Properties predicted by machine learning for materials that may not exist

Within ML-r²SCAN+U, a pair of Pt_Zn and Zn_Pt antisite defects in Zn2Pt3O8 in C2/m, No. 12 (charge: 0) is found to have an energy to exchange two nearby atoms of 1.90 eV.
Within ML-HSE06, YSc2Si6B2N13 in P-1 is found to have an estimated band gap of 4.29 eV.